Estimated by a model fitted to DFT

## Ti<sub>2</sub>AlC(0001)/boron phosphide (111)B junction
ML-r²SCAN+rVV10 results
remark: this method failed a lab check: work of separation
separation work: 4.11 J/m2

## P63mc Ru7B3(0001) on P63/mmc Ho(0001)
ML-r²SCAN+rVV10 results
separation work: 4.77 J/m2

## rubidium hexachlorotellurate (111)/platinum(II) sulfide (100) junction
ML-r²SCAN+rVV10 results
separation work: 0.66 J/m2

## HoMg(100)/lanthanum fluoride selenide (10-10) junction
ML-r²SCAN+rVV10 results
remark: this method failed a lab check: work of separation
separation work: 1.7 J/m2

## I41/amd YSi2(001) on I-42m Cu2CdGeSe4(001)
ML-r²SCAN+rVV10 results
remark: this method failed a lab check: work of separation
separation work: 1.23 J/m2

## YPt<sub>3</sub>(100)/SrHg(111) junction
ML-r²SCAN+rVV10 results
separation work: 2.82 J/m2

## P-3m1 Ta2C(0001) on P-31c Ti3O(10-10)
ML-r²SCAN+rVV10 results
separation work: 4.22 J/m2

## P4/nmm ZrSiS(001) on Fm-3m La(110)
ML-r²SCAN+rVV10 results
separation work: 1.83 J/m2

## Ru<sub>7</sub>B<sub>3</sub>(0001)/potassium(100) junction
ML-r²SCAN+rVV10 results
separation work: 1.55 J/m2

## calcium iodide (0001)/c-BN(111)B junction
ML-r²SCAN+rVV10 results
separation work: 0.28 J/m2

## AuSn(0001)/ceria(111) junction
ML-r²SCAN+rVV10 results
remark: this method failed a lab check: work of separation
separation work: 0.9 J/m2

## hexagonal cobalt(10-10)/tungsten mononitride (10-10) junction
ML-r²SCAN+rVV10 results
separation work: 2.67 J/m2